Estimates, from a fitted model

Columns: ML-estimated lattice part of the thermal conductivity [W/(m K)]; ML-estimated Debye characteristic temperature [K]; ML-estimated formation enthalpy [eV/atom]; ML-estimated thermal conductivity [W m⁻¹ K⁻¹]; ML-estimated atomic volume [Å³/atom]
Ce0.008Nb0.792CoSb 4.09, 377, -0.36, 6.0, 17.85
La0.8544Ti0.0356Fe4Sb12.02 1.45, 310, -0.22, 1.79, 22.4
Ag3Eu2MgSb3 0.88, 191, -0.64, 1.21, 25.2
CdNa2S2 (No. 72) 1.76, 265, -1.07, 2.00, 23.2
Cu0.91Ag0.09InTe2 3.10, 191, -0.32, 2.86, 29.8
Ti4Fe4Si7 7.4, 598, -0.63, 5.1, 12.96
Pr0.9Fe4Sb11.9Bi0.1 1.22, 300, -0.21, 1.53, 22.4
EuOP 3.65, 313, -2.31, 2.78, 18.37
GeSeO 3.85, 233, -1.06, 4.34, 21.7
SnZn4Li3As5 2.39, 313, -0.44, 2.39, 19.45
OsNiSb6 2.62, 242, -0.18, 3.24, 23.6
Ca2As2Sb4Cd7 0.79, 198, -0.42, 1.14, 26.5
Ba0.92Os0.1Fe3.9Sb12.04 1.86, 292, -0.20, 1.86, 23.0
Zn2Mg2Yb 3.10, 257, -0.26, 44.4, 22.4
Cd2ZrSb2 1.46, 198, -0.36, 2.04, 26.3
Cr2NbS4 4.71, 353, -1.05, 2.04, 16.95
SnAsSe3 1.01, 181, -0.30, 1.15, 26.2
GaP0.26Sb0.74 13.2, 300, -0.28, 8.0, 26.1
RuGe0.15Sb2Te0.85 (No. 204) 1.34, 247, -0.29, 2.11, 23.6
VCuS4 4.33, 331, -0.62, 2.43, 18.00
ZrCoN 22.7, 545, -1.20, 11.6, 11.67
Nd0.94Os0.2Fe3.8Sb12.07 1.21, 298, -0.21, 1.47, 22.4
Sn2GaNb 2.60, 257, -0.20, 15.0, 21.0
Pt12Sn5La6 1.92, 213, -1.01, 15.5, 21.5
RuGe0.52Ga2Se0.48 2.70, 320, -0.42, 4.65, 16.88
P4PbS7 1.20, 218, -0.30, 1.17, 22.4
Y17H17S2 6.4, 405, -0.86, 10.7, 16.50
V4GePb3S11 1.50, 250, -0.83, 1.08, 20.5
GaHf4Se8 1.60, 211, -1.37, 1.12, 24.0
Sb3Pd 2.33, 210, -0.28, 12.1, 24.7
FeNi1.4875Ru0.2625Sb 2.55, 281, -0.18, 12.1, 13.98
Hf9P4Pd2 6.1, 282, -1.03, 8.4, 17.97